Output of a DFT surrogate for materials that may not exist (not calculations).

We ran ML-r²SCAN on Ba6SrI14 (R-3) and found that its shear modulus is 7.1 GPa.

When a Ta self-interstitial in Ba2TaN3 (C2/m) is calculated with ML-r²SCAN with HSE06 band edges (remark: further charges may be stable), the transition level ε(0/+) measured from the VBM is 2.24 eV.

When an O vacancy in Ba3Hf2O7 (I4/mmm) (in the growth limit that most favours this defect) is calculated with ML-r²SCAN with HSE06 band edges (remark: further charges may be stable), the energy of defect formation with the Fermi level at the gap centre is -1.27 eV.

We ran an ML model of a dielectric-dependent hybrid+SOC on the β-Al1.5In0.25Ga0.25O3/β-AlGaO3 heterojunction on a (−201) β-Al1.5Ga0.5O3 substrate (remark: this method failed a lab check) and found that its Ev(first layer) - Ev(second layer) is 0.11 eV.

When AlAs0.9375P0.0625/In0.4375Al0.5625As on GaAs(001) is calculated with ML-HSE06+SOC (remark: this method failed a lab check), the Ev(first layer) - Ev(second layer) is -0.43 eV.

We ran ML-HSE06 on Si on Bi's site in BiI3 (R-3) (remark: further charges may be stable) and found that its transition level ε(−/0) measured from the VBM is 1.74 eV.

When ScAgZn (I4/m) is calculated with ML-r²SCAN, the E_form is -0.27 eV/atom.

We ran ML-DD-RSH-CAM on a substitutional Si impurity at the As site in Ti2RhIrAs2 (Pm) (remark: further charges may be stable) and found that its transition level ε(−/0) measured from the VBM is 0.00 eV.

We ran ML-r²SCAN+rVV10 with HSE06 band edges on the HfN(100)/MoSi2N4 monolayer junction (remark: this method failed a lab check) and found that its Schottky barrier Φn is -0.15 eV.

We ran ML-r²SCAN+rVV10 with HSE06 band edges on B2 LiTl(100)/cotunnite-type BaH2(100) (remark: this method failed a lab check) and found that its Schottky barrier Φn is 1.22 eV.

We ran ML-r²SCAN+rVV10 on I4/mmm Rb2CaH4(001) on Immm CsO(011) (remark: this method failed a lab check) and found that its work of interfacial separation is 0.13 J/m².

We ran ML-r²SCAN+U+rVV10 on CsYMgBr6 (C2/m) and found that its electron effective mass m* is 2.54 m₀.

We ran ML-DD-RSH-CAM on a S-on-N antisite defect in C8H20N6S2 (Cc) (remark: further charges may be stable) and found that its transition level ε(0/+) measured from the VBM is 3.60 eV.

We ran ML-revTPSS on NbIn5Al (P2/m) and found that its predicted VBM–CBM gap is 0.00 eV.

We ran ML-r²SCAN on a dilute Nb solute in Al (Fm-3m) and found that its E_sol relative to the pure solute element is -1.10 eV.

When Y2Cs3PdGe4 (P-4m2) is calculated with ML-r²SCAN, the E_form is -0.45 eV/atom.